Approximate values from a learned model

When Nb2Fe3Ga [P63/mmc, No. 194] is calculated with ML-r²SCAN, the Drude plasma energy ħΩ_p is 2.22 eV.

When Zr8OF2 [C2/m, No. 12] is calculated with ML-r²SCAN, the Drude plasma energy ħΩ_p is 2.36 eV.